At the ML-r2SCAN+rVV10 level, A15 Nb3Te(111)/cubic TiC(100) (remark: this method failed a lab check) shows a W_sep of 3.27 J/m^2.